* Zr3Mn8B7N3 in Pc: ML-r²SCAN K_0 192 GPa
* Sc2TiSe6 in P-31m: ML-r2SCAN+rVV10 K_0 37 GPa
* AgGaP2S6 in Pbca: ML-r2SCAN+rVV10 K_0 25 GPa
* KZr2O2Br in R3m: ML-r²SCAN K_0 79 GPa
* Sc2Hf14Ga5N10Br in P-6m2: ML-r²SCAN K_0 173 GPa
* NbNi9Sn2 in P4/mmm: ML-r²SCAN K_0 199 GPa
* NiPtO2 in C2/m: ML-r²SCAN K_0 184 GPa
* ordered SrMg0.5Zn0.5Cu3 in C2/m: ML-r²SCAN K_0 59 GPa
* BaNiFe4O8 in P-31m: ML-r2SCAN+U K_0 131 GPa
* C15H14O2 in P4_2/mnm: ML-r2SCAN+rVV10 K_0 12 GPa
* Th7Sb6F10 in P-6: ML-r²SCAN K_0 96 GPa
* BaMgTi5In4Fe4 in I4mm: ML-r²SCAN K_0 65 GPa
* C11H6O3 in C2/c: ML-r2SCAN+rVV10 K_0 15 GPa
* Ca2Au5Al8Sn2 in P4_2/mmc: ML-r²SCAN K_0 89 GPa
* Sr2MnZn2Te5 in C2/m: ML-r2SCAN+rVV10 K_0 38 GPa
* BaPm9Mo2Se8 in P4/nmm: ML-r²SCAN K_0 71 GPa
* MnCoIrAl in F-43m: ML-r²SCAN K_0 202 GPa
* C16H16N2O4Zn in P2/c: ML-r2SCAN+rVV10 K_0 17 GPa
* BiAu2O4 in Cmmm: ML-r²SCAN K_0 93 GPa
* Zr2SeS2 in C2/m: ML-r²SCAN K_0 79 GPa
* AgBe3AlO5 in P1: ML-r2SCAN+rVV10 K_0 188 GPa
* HgLaTe2 in P3m1: ML-r2SCAN+rVV10 K_0 36 GPa
* Tl2HgIClF2 in C2/m: ML-r2SCAN+rVV10 K_0 24 GPa
* Sr2CaPt9 in R-3m: ML-r²SCAN K_0 154 GPa